Estimates for ideal, clean interfaces

## CsCl-type TbZn(100)/cubic V₃Sb(111)
ML-predicted r2SCAN+rVV10 results
work of separation: 3.4 J/m^2